{"formula": "interface between tungsten(110) and silicon carbide (110) (zinc blende type)", "xc": "ML-r2SCAN+rVV10", "remark": "this method failed a lab check", "work of separation (WoS) [J m-2]": 4.24}